A fitted model's guesses for known or invented materials (not simulated directly)

Crystal & Functional & Remark & Electron barrier [eV] \\
\hline
film of cubic NdSb (100) on cubic CdF$_2$ (111) & ML-r²SCAN+rVV10 with HSE06 band edges & this method failed a lab check; 4f levels left out & 0.16 \\